Surrogate-model predictions

Calculations on the complex formed by vanadium in an interstitial position and a La-for-Hf substitution in m-hafnium oxide with estimated HSE06 hybrid DFT (remark: shallow levels aren't counted) yield a (+/0) level relative to the valence band maximum of 3.47 eV.
Calculations on the Zn–Si complex (ZnZr–SiO) in monoclinic zirconia with ML-estimated HSE06 hybrid DFT (remark: shallow levels aren't counted) yield a (0/2-) level relative to the valence band maximum of 3.58 eV.
Calculations on Sn on C's site next to interstitial Li in 4H-SiC [P63mc] with ML-estimated HSE06 hybrid DFT (remark: shallow levels aren't counted) yield a (+/-) level relative to the valence band maximum of 3.04 eV.
With ML-predicted HSE06 hybrid DFT, we obtain for the Ni–As complex (NiAl–AsN) in aluminum nitride (remark: shallow levels aren't counted) a (3+/2+) level relative to the valence band maximum of 0.24 eV.
Calculations on the Te–Sn complex (TeN–SnSi) in beta-silicon nitride with ML-estimated HSE06 hybrid DFT (remark: shallow levels aren't counted) yield a (-/2-) level relative to the valence band maximum of 5.65 eV.
With estimated HSE06 hybrid DFT, we obtain for the Mn–Se complex (Mn(i)–Se(Si)) in silicon (remark: shallow levels aren't counted) a (+/0) level relative to the valence band maximum of 1.05 eV.
Calculations on the Fe–S complex (Fe(i)–S(O)) in sapphire (alumina) with estimated HSE06 hybrid DFT (remark: shallow levels aren't counted) yield a (5+/4+) level relative to the valence band maximum of 0.57 eV.
With ML-HSE06 hybrid DFT, we obtain for interstitial Cr next to interstitial H in zinc-blende InP [F-43m] (remark: shallow levels aren't counted) a (+/0) level relative to the valence band maximum of 1.28 eV.
With ML-estimated HSE06 hybrid DFT, we obtain for the vacancy–S complex (VO–SO) in c-indium oxide (remark: shallow levels aren't counted) a (8+/4+) level relative to the valence band maximum of 0.23 eV.
With surrogate HSE06 hybrid DFT, we obtain for O on Ga's site next to Sn on Zn's site in InGaZnO4 [P2/m] (an ordered alloy) (remark: shallow levels aren't counted) a (3+/2+) level relative to the valence band maximum of 1.45 eV.